amorphous Ge4Se49Te47 / ML-DFT (r2SCAN) (remark: a learned potential made the glass) / static k value 23
Zn6MgLi4S9 (P21/c) / ML-r2SCAN+rVV10 / effective mass of electrons 0.3 m0
Sr2YZnBPt10 (R-3m) / ML-DFT (r2SCAN) / predicted E_gap 0.0 eV
Mg3YbBaF10 (P21/c), (010) facet, from the bulk band edges / ML-DFT (r2SCAN) / E_vac − E_VBM 2.7 eV
amorphous Al0.8Ga0.2O1.29N0.14 on GaN / ML-r2SCAN with hybrid band edges (remark: a learned potential made the glass; this method failed a lab check) / conduction band discontinuity (Al0.8Ga0.2O1.29N0.14 relative to GaN) 1.8 eV
HfAg/a-Al2O3 / ML-DFT (r2SCAN) (remark: a learned potential made the glass) / unrelaxed W_sep 1.5 J m-2
MoLaNaO5 (C2/m) / ML-hybrid DFT (HSE06) / predicted E_gap 4.5 eV
In2Pt2NiV3Sb (Imm2) / ML-DFT (r2SCAN) / shear modulus 55 GPa
6H-SiC (0001)–ZrPd3 interface / ML-DFT (r2SCAN) / γ_int 1.5 J m-2
LiBa3Sc2InAs2O5 (I-4m2) / ML-DFT (r2SCAN) / heat of formation -2.6 eV/atom
1L-α-In2Se3 (tetrahedral In down) supported on NiTe2 / ML-r2SCAN+rVV10 with HSE06 band edges (remark: this method failed a lab check) / φBn 0.6 eV
AlGaN (Al fraction 0.5)/In0.3125Al0.4375Ga0.25N, pseudomorphic on Al0.4375Ga0.5625N(10−10) / ML-HSE06 + spin-orbit coupling (remark: this method failed a lab check) / valence-band edge of Al0.5Ga0.5N above that of In0.3125Al0.4375Ga0.25N -0.5 eV
ordered CdTe0.875Se0.125 (F-43m), terbium substitutional on cadmium (TbCd) / ML-r2SCAN+rVV10 with HSE06 band edges (remark: further charges may be stable; 4f levels left out) / E(+/0) - E_VBM 1.4 eV
a-Fe-Co-P (39 at.% Co and 20 at.% P, balance Fe) / ML-DFT (r2SCAN) (remark: a learned potential made the glass) / per-atom formation energy -0.1 eV/atom
CsAs4O6I (P6/mmm) / ML-r2SCAN+rVV10 / effective mass of electrons 0.5 m0
monolayer ZrNCl on Pt(111) / ML-r2SCAN+rVV10 / unrelaxed work of adhesion 0.4 J m-2
melt-quenched amorphous S-Ge-Te-Ga (21 at.% Ge, 17 at.% Te and 12 at.% Ga, balance S) / ML-r2SCAN+rVV10 (remark: a learned potential made the glass) / per-atom formation energy -0.3 eV/atom
P-MoCu2S4, nitrogen substitutional on sulfur (NS), in the growth limit that most favours this defect / ML-r2SCAN+rVV10 with HSE06 band edges (remark: further charges may be stable) / formation energy (EF = Eg/2) 2.8 eV
LaRh2 on AlN(10-10) / ML-r2SCAN with HSE06 band edges (remark: this method failed a lab check) / φBn 3.1 eV
Ca6Au2Al (Fmmm) / ML-r2SCAN+rVV10 / heat of formation -0.4 eV/atom
β-Al1.25In0.5Ga0.25O3/β-AlScO3, pseudomorphic on β-Al0.5Ga1.5O3(010) / an ML model of a dielectric-dependent hybrid + spin-orbit coupling (remark: this method failed a lab check) / conduction-band edge of β-AlScO3 above that of β-Al1.25In0.5Ga0.25O3 1.5 eV
R-3 In6WO12 (0001)/R-3m Al4C3 (0001) stack / ML-r2SCAN+rVV10 (remark: this method failed a lab check) / work of separation per unit area 1.1 J m-2
AlBe on amorphous HfO2 / ML-DFT (r2SCAN) (remark: a learned potential made the glass; this method failed a lab check) / effective work function (EWF) 3.5 eV
amorphous Hf89Ni11 oxynitride with 50% N / ML-r2SCAN with HSE06's shift (remark: a learned potential made the glass; this method failed a lab check) / predicted Eg (Tauc) 3.1 eV